Estimates for ideal, clean interfaces

cubic Nb3Pt(110) on top of InSe(0001) [P-6m2] | estimated r²SCAN+rVV10 (remark: this method failed a lab check: work of separation) | work of separation 2.3 J/m2